Predictions of a model fitted to DFT for known or invented materials

[ML-r2SCAN+U] K₃Zn₂FeF₉ [#97]: estimated volume deformation potential of the band gap aV = -2.2 eV
[ML-r2SCAN+U] CaFeScO₄ [#26]: total magnetic moment per atom = 0.00 μB/atom
[ML-r2SCAN+U] Ca₂FeTiO₅ [#9]: mean-field ordering temperature = 82 K
[ML-r2SCAN meta-GGA] ErPt3Al5 [Pnma]: bandwidth of hyperbolic dispersion = 0.00 eV
[ML-r2SCAN+rVV10] germanium monosulfide (GeS) [#186], at 300 K: heat-capacity-weighted anharmonic linewidth (% of frequency) = 2.5
[ML-r2SCAN meta-GGA] indium(III) fluoride (InF₃) [#62]: P-wave velocity VP = 3.4 km/s
[ML-r2SCAN+rVV10] Ca₆Dy₂S₉ [#162], V(S)× (remark: 4f moments left out): vacancy-induced change in total magnetic moment = 0.00 μ_B
[ML-r2SCAN+rVV10] MoTe₂(0001) (P6₃/mmc)/InP(111)B (F4̄3m) stack: smallest cross-interface atomic separation = 3.1 Å
[ML-r2SCAN+rVV10 shifted to the HSE06 gap] K₂Na₂Y₂AlInS₈ [#2]: optical anisotropy Δn in the long-wavelength limit = 0.08
[ML-r2SCAN with spin–orbit coupling] NaSn₃SbTe₅ [#160]: electronic band gap at the r2SCAN+SOC level = 0.3 eV
[ML-r2SCAN meta-GGA] Ge₄C₃P [#221]: Debye temperature from the first moment of the phonon density of states = 631 K
[ML-r2SCAN+rVV10 shifted to the HSE06 gap] K₃Hf₂P₅S₁₈ [#4]: direct absorption edge (α = 1 μm⁻¹) = 3.2 eV
[ML-r2SCAN meta-GGA] MgHf₅Ir₆ [#71]: density of states at the Fermi level with spin-orbit coupling = 0.49 per eV per atom
[ML-r2SCAN meta-GGA] Na₃Li₃CrSCl₂O₈ [#215]: highest figure of merit for piezoelectric energy harvesting = 2.0 GPa
[ML-r2SCAN meta-GGA] WMn₆Ge [#200]: absorption cross section per unit volume of a small sphere in water from 400 to 700 nm = 11 μm²/μm³
[ML-r2SCAN meta-GGA] Mg2CoSbO6 [R3]: κ_min = 2.0 W/(m·K)